{"compound": "Si–Na–Ti–O glass (30.3 at.% Si, 4.63 at.% Na, 0.71 at.% Ti and 64.35 at.% O)", "method": "ML-r2SCAN+rVV10", "remark": "a learned potential made the glass", "per-atom formation energy [eV atom⁻¹]": -2.93}
{"compound": "amorphous H25N13Ni62 (mass density 2.103 g cm⁻³)", "method": "ML-r2SCAN+rVV10", "remark": "a learned potential made the glass", "per-atom formation energy [eV atom⁻¹]": 0.17}